Estimates, from a fitted model

Table. ML-estimated energy gap [electron-volts].
Sr₂Te₂O₇ | 3.4
copper aluminum gallium telluride CuAl₀.₂₃Ga₀.₇₇Te₂ | 1.4
sodium gold rhodium arsenide Na₂AuRhAs₂ [Cmce, orthorhombic] | 0.63
PbC₂N₂ | 4.1
PGeAl | 1.6
rubidium cadmium tungsten bromide Rb₇CdW₃Br₂₁ | 1.4
Sr₃GaS₄Br | 3.6
lanthanum hafnium telluride La₂HfTe₅ | 0.30
Al0.85In0.15Sb0.25As0.75 | 1.7
silver lutetium tin sulfide AgLuSnS₄ | 1.6
Bi1.77Sb0.23YO4Cl | 2.3
Ag2ZrF2S0.6Se1.4O6 | 3.3
rubidium potassium sodium selenide Rb₀.₁K₀.₉NaSe | 2.7
AgHgPSe₄ | 1.7
K3Ga2.4Mn0.6Ge7S20 | 3.0
mercury cadmium bromide Hg₀.₈Cd₀.₂Br₂ [P4₂/nmc, tetragonal] | 3.1
potassium mercury cadmium phosphide K₄Hg₀.₄Cd₀.₆P₂ | 1.4
Co3V0.6Sc1.4O8 | 1.6
Cs3K3Ca3PdBr14 | 2.5
ZnTlPS₄ | 2.8
Rb₂SnI₅.₀₇Cl₀.₉₃ | 1.5
BaH₉BrO₅ | 5.4
Cs₀.₉K₀.₁NdHgSe₃ | 2.4
SmMgPO | 2.2
scandium iron gallium oxide Sc₂.₅₅Fe₀.₄₅GaO₆ | 3.3
Ca6BClO7 | 5.9
Ag₀.₂Cu₀.₃SiPb₁.₇₅S₄ | 1.8
K₀.₄Na₀.₆InI₄O₁₂ | 4.2
BaNb2As2O11 | 3.4
MgGa₁.₄Al₀.₆Se₂S₂ | 3.2
strontium nickel tantalum oxide Sr₃NiTa₂O₉ | 3.9
Li₂Sr₀.₉₅Cd₀.₀₅GeS₄ | 3.7